Surrogate-model predictions

## monoclinic HfO$_2$ (space group P2$_1$/c), ($\mathrm{Mn_{Hf}}$ + $\mathrm{Sr_{Hf}}$) complex
ML-estimated hybrid DFT (HSE06) results
binding energy (positive if they attract) (Fermi level at the conduction band's bottom): -1.14 eV

## ZnGaInO$_4$ (space group P2/m), ($\mathrm{As_{In}}$ + $\mathrm{V_{In}}$) complex, compositionally ordered alloy
ML-predicted hybrid DFT (HSE06) results
binding energy (positive if they attract) (Fermi level at mid-gap): 2.45 eV